At the ML-DFT (r2SCAN) level, orthorhombic Cu$_{7}$Ag [Cmmm] shows a net magnetic moment of 0.000 μB per atom.
According to ML-DFT (r2SCAN), cubic GaFeCuB [F-43m] has a net magnetic moment of 0.000 μB per atom.
At the ML-r2SCAN+rVV10 level, hexagonal CsGeAs [P6$_{3}$mc] shows a net magnetic moment of 0.000 μB per atom.
According to ML-r2SCAN+rVV10, Ru2WO7 [P-1] has a net magnetic moment of 0.000 μB per atom.